Surrogate-model predictions

## cubic ZrN(100)/trigonal IrGe4(0001) junction
estimated r²SCAN+rVV10 results
W_sep: 2 J/m²

## Pnma YCrO3(100) on Pm-3m CsAu(110)
estimated r²SCAN+rVV10 results
W_sep: 0.9 J/m²

## Fd-3m LaRh2(110) on Pnma NdGaO3(100)
estimated r²SCAN+rVV10 results
remark: this method failed a lab check: work of separation
W_sep: 2.2 J/m²

## cubic VN(100)/cubic LaBi(100) junction
estimated r²SCAN+rVV10 results
W_sep: 1.1 J/m²

## monoclinic BaBiO3(111)/orthorhombic NaAlF4(010) junction
estimated r²SCAN+rVV10 results
W_sep: 0.6 J/m²

## orthorhombic ZrGe2(010)/cubic Ca2Ta2O7(100) junction
estimated r²SCAN+rVV10 results
remark: this method failed a lab check: work of separation
W_sep: 0.9 J/m²

## orthorhombic RuB2(110)/rhombohedral CaCN2(11-20) junction
estimated r²SCAN+rVV10 results
remark: this method failed a lab check: work of separation
W_sep: 1.4 J/m²

## Pb(001)/Al-ended Ti3AlC2(0001) (312 MAX type)
estimated r²SCAN+rVV10 results
remark: this method has passed no lab check, and failed one on pairs that react
W_sep: 1.2 J/m²